These calculated values have been blurred a little, so none is exact

{"compound": "HfO2", "space_group": "Pca21", "system": "Ni migration by the interstitial mechanism, polar orthorhombic, charge +2, unpaired electrons: 2", "method": "approximate r2SCAN meta-GGA", "migration energy (Em) parallel to [0 0 1] [eV]": 2.05}